Surrogate-model predictions

crystal, functional, remark, work of interfacial separation [J/m²]
D03 LaMg₃(100) on a B1 HoS(100) substrate, estimated r2SCAN+rVV10, -, 1.38
body-centered cubic W(110) on a cubic Ir(111) substrate, estimated r2SCAN+rVV10, -, 6.46
fcc Cu(111) on a bct In(001) substrate, estimated r2SCAN+rVV10, -, 2.02
I4/mcm CuAl2(101) on Cmcm BaZnOS(010), estimated r2SCAN+rVV10, this method failed a lab check: work of separation, 0.68